# Output of a DFT surrogate for possibly hypothetical materials

According to ML-HSE06, K3Ba3InTeO9 in P1 (remark: without LO-TO splitting) has a highest zone-center phonon frequency of 674 cm-1.
At the ML-r2SCANh level, Be5CN2 in R-3m (remark: without LO-TO splitting) shows a highest zone-center phonon frequency of 1014 cm-1.
At the ML-r2SCAN level, Ag(HF)(H2PO4) in P21/c (remark: without LO-TO splitting) shows a highest zone-center phonon frequency of 3049 cm-1.
At the ML-r2SCAN+rVV10 level, Cd2SeS in P3m1 (remark: without LO-TO splitting) shows a highest zone-center phonon frequency of 270 cm-1.
According to ML-r2SCAN, Ca2AlSbO6 in P21/c (remark: without LO-TO splitting) has a highest zone-center phonon frequency of 785 cm-1.
At the ML-r2SCAN level, Tl3Mg(CO3)(ClO4) in P21/m (remark: without LO-TO splitting) shows a highest zone-center phonon frequency of 1502 cm-1.
According to ML-r2SCANh, BiNaTi2O6 in I-43m (remark: without LO-TO splitting) has a highest zone-center phonon frequency of 855 cm-1.
At the ML-r2SCAN level, C9H17NO6 in P21 (remark: without LO-TO splitting) shows a highest zone-center phonon frequency of 3321 cm-1.
At the ML-r2SCAN+rVV10 level, Ba2CaAg2Se4 in C2/m (remark: without LO-TO splitting) shows a highest zone-center phonon frequency of 204 cm-1.
According to ML-r2SCAN, PbMoO3 in P4mm (remark: without LO-TO splitting) has a highest zone-center phonon frequency of 725 cm-1.
According to ML-r2SCAN, Ba2CdSn6Br2O12 in P21/c (remark: without LO-TO splitting) has a highest zone-center phonon frequency of 725 cm-1.
At the ML-r2SCAN level, Y3Sc3Al2Ga2Cl12F18 in R-3 (remark: without LO-TO splitting) shows a highest zone-center phonon frequency of 682 cm-1.